orthorhombic Si2N2O(110) with a cubic BeS(110) overlayer, lattice match 2 | ML-r2SCAN+rVV10 | shortest interatomic distance across the interface: 1.59 angstrom